Estimated by a model fitted to DFT

ML-estimated r²SCAN+rVV10 predicts that Pm-3m KMgH3(100) on P21/c NdS2(100) has a W_sep of 0.42 J m-2.
ML-estimated r²SCAN+rVV10 gives rhombohedral BaSiF6(11-20) with a hexagonal WN(10-10) overlayer (remark: this method failed a lab check: work of separation) a W_sep of 0.37 J m-2.
ML-estimated r²SCAN+rVV10 predicts that P-6m2 MoP(10-11) on P63/mmc PdTe(10-10) has a W_sep of 2.02 J m-2.
ML-estimated r²SCAN+rVV10 gives cubic NaF(100) with a tetragonal SnO2(110) overlayer a W_sep of 0.91 J m-2.
ML-estimated r²SCAN+rVV10 gives Zr(0001) on CrB-type NbB(010) (remark: this method has passed no lab check, and failed one on pairs that react) a W_sep of 4.38 J m-2.
ML-estimated r²SCAN+rVV10 predicts that P21/c Co2Al9(001) on Fd-3m SrPd2(100) has a W_sep of 3.43 J m-2.
ML-estimated r²SCAN+rVV10 predicts that Pm-3n V3Sn(100) on Pnna GeAsSe(001) (remark: this method failed a lab check: work of separation) has a W_sep of 1.96 J m-2.
ML-estimated r²SCAN+rVV10 gives cubic LuPd(100) with a L12 Ni3Si(110) overlayer a W_sep of 4.7 J m-2.
ML-estimated r²SCAN+rVV10 gives cubic HfO2(110) with a trigonal Te(10-10) overlayer a W_sep of 0.47 J m-2.
ML-estimated r²SCAN+rVV10 predicts that orthorhombic CoB(210) with a CsCl-type YbIn(110) overlayer has a W_sep of 2.9 J m-2.
ML-estimated r²SCAN+rVV10 gives cubic MgAu(100) with a β-Ta2N(10-10) overlayer a W_sep of 2.75 J m-2.
ML-estimated r²SCAN+rVV10 gives Ir(001) on W2B(101) (CuAl2 structure) (remark: this method has passed no lab check, and failed one on pairs that react) a W_sep of 6.38 J m-2.